## CsTl₃Sn (Cmcm, #63)
ML-DFT-r2SCAN results
plasma frequency: 3.00 eV

## Si₄Ni₂RhAu (P3m1, #156)
ML-DFT-r2SCAN results
plasma frequency: 5.23 eV

## Ta₂Sb₃Ru₃ (R3m, #160)
ML-DFT-r2SCAN results
plasma frequency: 2.26 eV

## TiScAl₆ (P6̄m2, #187)
ML-DFT-r2SCAN results
plasma frequency: 4.13 eV

## RbK₂(CO₃)₂ (C2/m, #12)
ML-DFT-r2SCAN results
plasma frequency: 0.64 eV

## In3GaSn4 (P4/mmm)
ML-DFT-r2SCAN results
plasma frequency: 9.11 eV

## Sr₂ZnGa₃ (Cm, #8)
ML-DFT-r2SCAN results
plasma frequency: 3.46 eV

## SrSnO (P3m1)
ML-DFT-r2SCAN results
plasma frequency: 3.31 eV

## SrYRh₄Ge₄ (P4/mmm, #123)
ML-DFT-r2SCAN results
plasma frequency: 3.77 eV

## Ba₂PdGa₅ (Cmcm, #63)
ML-DFT-r2SCAN results
plasma frequency: 2.65 eV

## Ba₁₁Ag₇BiP₁₂ (Imma, #74)
ML-r2SCAN+rVV10 results
plasma frequency: 1.08 eV

## Ca₄NbV₃S₁₁ (Imm2, #44)
ML-r2SCAN+rVV10 results
plasma frequency: 0.53 eV

## Ni₄ZnGe₃ (R3, #146)
ML-DFT-r2SCAN results
plasma frequency: 3.61 eV

## Nb₈RuAg₂ (Immm, #71)
ML-DFT-r2SCAN results
plasma frequency: 3.81 eV

## Ti₂NbPt (Ama2, #40)
ML-DFT-r2SCAN results
plasma frequency: 3.18 eV

## SrMg₈Al₃CuAg (Immm, #71)
ML-DFT-r2SCAN results
plasma frequency: 4.33 eV

## Tb₂Al₃VGa₅Rh₇ (R3c, #161)
ML-r2SCAN, from the Fermi surface results
average unscreened plasma frequency: 2.16 eV

## CuAu₂Ga₆ (I4/mmm, #139)
ML-DFT-r2SCAN results
plasma frequency: 7.51 eV

## Mg₂MnTi₂S₆ (C2/m, #12)
ML-DFT-r2SCAN results
plasma frequency: 1.07 eV

## W3S4 (R-3)
ML-r2SCAN, from the Fermi surface results
average unscreened plasma frequency: 1.49 eV

## LaZr₇Ta₈In₈Cu₈ (P3m1, #156)
ML-DFT-r2SCAN results
plasma frequency: 1.93 eV

## silver tin diselenide (AgSnSe₂) (R3m, #160)
ML-DFT-r2SCAN results
plasma frequency: 3.47 eV

## Pd4Pt4Cd (I4/mmm)
ML-DFT-r2SCAN results
plasma frequency: 5.56 eV

## KY5Ni3S10 (R3m)
ML-DFT-r2SCAN results
plasma frequency: 1.16 eV